Estimated by a model fitted to DFT

estimated r2SCAN+rVV10 predicts that Ce(001)/MgAl2O4(001) (remark: this method failed a lab check: a work of adhesion's change between two substrates) has an interfacial cleavage energy of 1.03 J/m^2.